Neural-network predictions for known or invented materials (not simulated directly):

formula & symmetry & theory & energy offset of the next same-spin conduction band [eV] \\
\hline
Na2CuScF7 & C2/c & ML-DFT (r2SCAN) & 0.0 \\